ML-r2SCAN+U predicts that orthorhombic TiMoF₈ in Cmm2, No. 35 has a predicted minimum direct band gap of 1.85 eV. ML-DFT-r2SCAN gives tetragonal Mg₄ScGa₅ in P4/mmm, No. 123 a reflectivity for light of wavelength 650 nm of 75.9 %.